# Properties predicted by machine learning for real and hypothetical materials (not calculations)

GaSb/In0.9375Al0.0625As0.5P0.5 on GaSb(001) by ML-HSE06 with spin–orbit coupling (remark: this method failed a lab check) => electron barrier from GaSb into In₀.₉₃₇₅Al₀.₀₆₂₅As₀.₅P₀.₅ -0.6 eV
Al₀.₂₅Ga₀.₇₅As₀.₇₅P₀.₂₅/Al₀.₀₆₂₅Ga₀.₉₃₇₅As₀.₈₇₅Sb₀.₁₂₅, strained to GaAs (001) by ML-HSE06 with spin–orbit coupling (remark: this method failed a lab check) => electron barrier from Al₀.₂₅Ga₀.₇₅As₀.₇₅P₀.₂₅ into Al₀.₀₆₂₅Ga₀.₉₃₇₅As₀.₈₇₅Sb₀.₁₂₅ -0.3 eV
GaAs₁₋ₓSbₓ (x = 0.5)/In₀.₇₅Al₀.₂₅As₀.₆₂₅P₀.₃₇₅, strained to AlAs₀.₇₅Sb₀.₂₅ (001) by ML-HSE06 with spin–orbit coupling (remark: this method failed a lab check) => electron barrier from GaAs₀.₅Sb₀.₅ into In₀.₇₅Al₀.₂₅As₀.₆₂₅P₀.₃₇₅ -0.2 eV
HgₓZn₁₋ₓS (x = 0.5)/GaAs₁₋ₓPₓ (x = 0.625), strained to In₀.₄₇Al₀.₅₃As (001) by ML-HSE06 with spin–orbit coupling (remark: this method failed a lab check) => electron barrier from Hg₀.₅Zn₀.₅S into GaAs₀.₃₇₅P₀.₆₂₅ 0.7 eV
Al₀.₉₃₇₅Ga₀.₀₆₂₅P₀.₇₅Sb₀.₂₅/GaP, strained to GaAs₀.₅₆₂₅Sb₀.₄₃₇₅ (001) by ML-HSE06 with spin–orbit coupling (remark: this method failed a lab check) => electron barrier from Al₀.₉₃₇₅Ga₀.₀₆₂₅P₀.₇₅Sb₀.₂₅ into GaP 0.0 eV
Si₁₋ₓGeₓ (x = 0.3125)/Si₁₋ₓGeₓ (x = 0.75), strained to GaAs (001) by ML-HSE06 with spin–orbit coupling (remark: this method failed a lab check) => electron barrier from Si₀.₆₈₇₅Ge₀.₃₁₂₅ into Si₀.₂₅Ge₀.₇₅ 0.4 eV
In₀.₅₆₂₅Al₀.₀₆₂₅Ga₀.₃₇₅As/In₀.₂₅Al₀.₇₅As₀.₄₃₇₅P₀.₅₆₂₅, strained to InP (001) by ML-HSE06 with spin–orbit coupling (remark: this method failed a lab check) => electron barrier from In₀.₅₆₂₅Al₀.₀₆₂₅Ga₀.₃₇₅As into In₀.₂₅Al₀.₇₅As₀.₄₃₇₅P₀.₅₆₂₅ 0.5 eV
In0.625Al0.375P/In0.5625Ga0.4375P on Ge(110) by ML-HSE06 with spin–orbit coupling (remark: this method failed a lab check) => electron barrier from In₀.₆₂₅Al₀.₃₇₅P into In₀.₅₆₂₅Ga₀.₄₃₇₅P -0.1 eV
In₀.₈₁₂₅Ga₀.₁₈₇₅As₀.₅₆₂₅P₀.₄₃₇₅/AlAs₁₋ₓSbₓ (x = 0.8125), strained to GaSb (001) by ML-HSE06 with spin–orbit coupling (remark: this method failed a lab check) => electron barrier from In₀.₈₁₂₅Ga₀.₁₈₇₅As₀.₅₆₂₅P₀.₄₃₇₅ into AlAs₀.₁₈₇₅Sb₀.₈₁₂₅ 1.1 eV
AlₓGa₁₋ₓAs (x = 0.4375)/InₓGa₁₋ₓAs (x = 0.125), strained to ZnS₀.₂₅Te₀.₇₅ (001) by ML-HSE06 with spin–orbit coupling (remark: this method failed a lab check) => electron barrier from Al₀.₄₃₇₅Ga₀.₅₆₂₅As into In₀.₁₂₅Ga₀.₈₇₅As -0.5 eV
InₓGa₁₋ₓAs (x = 0.5)/GaAs₁₋ₓSbₓ (x = 0.125), strained to InP (001) by ML-HSE06 with spin–orbit coupling (remark: this method failed a lab check) => electron barrier from In₀.₅Ga₀.₅As into GaAs₀.₈₇₅Sb₀.₁₂₅ 0.2 eV
AlₓGa₁₋ₓAs (x = 0.4375)/ZnₓCd₁₋ₓSe (x = 0.375), strained to GaAs (001) by ML-HSE06 with spin–orbit coupling (remark: this method failed a lab check) => electron barrier from Al₀.₄₃₇₅Ga₀.₅₆₂₅As into Zn₀.₃₇₅Cd₀.₆₂₅Se -0.9 eV